Predictions of a model fitted to DFT for real and hypothetical materials (not first-principles results).

With ML-RPBE, we obtain for the (321) face of SbPt4Zn3 (space group Im-3m, #229) an E_ads(C) from RPBE of 3.49 eV. Calculations on Mg2Cu2TeO6Br2 (space group P21/c, #14) with ML-r2SCAN+U yield a predicted band gap of 1.79 eV. Calculations on the interface of ZnxCd1−xS (x = 0.1875) with InxAl1−xAs (x = 0.0625) (substrate: GaAs(001)) with ML-HSE06+SOC (remark: this method failed a lab check) yield a valence band lineup (Zn0.1875Cd0.8125S measured from In0.0625Al0.9375As) of -1.06 eV. With ML-r2SCAN, we obtain for Lu4HfCd3O11 (space group P-1, #2) a ΔHf of -2.99 eV/atom. Calculations on the (110) face of GdCuCr4O8 (space group F-43m, #216) with ML-r2SCAN yield a surface energy σ of 1.58 J m-2. Calculations on the (110) face of LiGe2As3 (space group Cmc21, #36) (from the bulk band edges) with ML-r2SCAN yield an IP of 4.85 eV. Calculations on the (112) face of Co3CuGe3RuAu8 (space group I4/mmm, #139) with an ML model of the study of adsorption in HSE06 (starting from r2SCAN's structures) yield an Ead of H using HSE06 of -0.47 eV. With ML-r2SCAN+rVV10, we obtain for the (10-13) face of NaTaGa2 (space group P63/mmc, #194) a surface energy σ of 0.95 J m-2. With ML-HSE06, we obtain for AgMg2ScSe4 (space group I-42m, #121) an electronic part of the relative permittivity (εel) of 4.91. Calculations on La2SeO5 (space group I4/m, #87) with ML-r2SCAN yield a hole effective mass of 3.21 m_e. Calculations on C12H16CoN2O8 (space group Imm2, #44) with ML-r2SCAN+rVV10 yield a hole effective mass of 19.8 m_e. With ML-r2SCAN, we obtain for La2FeB6 (space group P63/mmc, #194) an incompressibility of 154 GPa. Calculations on a neutral lanthanum vacancy (VLa) in lanthanum gallate (LaGaO3) (space group Pnma, #62) (La-rich conditions) with ML-r2SCAN yield an energy of formation of 13.53 eV. Calculations on paired Zr-on-Sc and Sc-on-Zr antisites in ScZr3C2 (space group P-3m1, #164) (charge: 0) with ML-r2SCAN yield a swap energy ΔE_swap for two nearby atoms of 0.10 eV. Calculations on Fe-P-Si-Nb amorphous alloy (21 at.% P, 18 at.% Si and 13 at.% Nb, balance Fe) with ML-r2SCAN (remark: a learned potential made the glass; the modulus is about 15% above a fully relaxed glass's) yield a Young's modulus of 165 GPa. Calculations on ScPd on a CdTe (001) substrate with ML-r2SCAN yield an areal energy density of the interface of 0.03 J m-2. Calculations on the interface of AlxGa1−xAs (x = 0.4375) with In0.5Al0.3125Ga0.1875P (substrate: GaAs(001)) with ML-HSE06+SOC (remark: this method failed a lab check) yield a conduction band lineup (In0.5Al0.3125Ga0.1875P measured from Al0.4375Ga0.5625As) of -0.13 eV. With ML-r2SCAN+rVV10 with HSE06 band edges, we obtain for a PdBi2 contact to 1L-PtS2 (remark: this method failed a lab check) an electron Schottky barrier of 0.61 eV. With ML-r2SCAN on a learned potential's paths, we obtain for interstitial rhodium (Rh_{i}) diffusion in FeRhAu (space group Cmcm, #63) (path: the easiest) an activation energy for migration of 0.48 eV. With ML-r2SCAN, we obtain for the (110) face of Na2MoF8 (space group P1, #1) an IP of 9.27 eV. Calculations on the (105) surface of Zr5V6Pb3O20 (space group I4/mmm) with ML-r2SCAN yield a work function φ of 3.56 eV. Calculations on SrCuTeO5 (space group C2/c, #15) with ML-r2SCAN yield a predicted band gap of 1.10 eV. With ML-r2SCAN with HSE06's shift, we obtain for amorphous Si39Nb37B24 oxide (remark: a learned potential made the glass; this method failed a lab check) a predicted optical gap E_opt from Tauc extrapolation of 4.63 eV. With ML-r2SCAN, we obtain for amorphous SiO2/HfO2 with an oxide layer of 75% Al and 25% Na (remark: a learned potential made the glass; this method failed a lab check; the HfO2 is largely crystalline) a change in threshold voltage of -0.460 V.